Estimates, from a fitted model

Each compound, then its ML-estimated energy gap [eV]
W₀.₉V₀.₁Se₂: 1.28
BaO₀.₄₆Se₀.₅₄: 3.16
Na₀.₉₆K₀.₀₄F (space group Fm-3m): 10.85
Cd1 Ga1 In1 Te4: 1.50
RbHS: 4.42
La₀.₉₅₀₆Nd₀.₀₂₉₄FeO₃: 2.14
Pb₀.₄₆Sn₀.₅₄Se: 0.22
Ba3 Bi2 Se8 Si1: 1.16